Crystal, Space group, Case, Functional, Remark, Formation energy with Fermi level in mid gap [eV]
Ca1 S1, No. 225, "Ca-site vacancy (V_Ca), in the growth limit that most favours this defect", ML-r2SCAN with HSE06 band edges, further charges may be stable, 1.3